Estimated by a model fitted to DFT

1. Ba2Nb5O9(001) [P4/mmm] deposited on OsP2(101) [Pnnm]: estimated r²SCAN+rVV10 (remark: this method failed a lab check: work of separation) W_sep 1.67 J m-2